Surrogate-model predictions for possibly hypothetical materials (not first-principles results).

Formula	Symmetry	Functional	Hole effective mass in the ab plane [m₀]
Tb7FeI12	R-3	ML-r²SCAN+rVV10	2.48
KBe2ScF8	R-3m	ML-DFT (r2SCAN)	13.5
Ca2CrSnO6	P4/mmm	ML-r²SCAN+U	3.3
CaGeSe2	R-3m	ML-r²SCAN+rVV10	0.54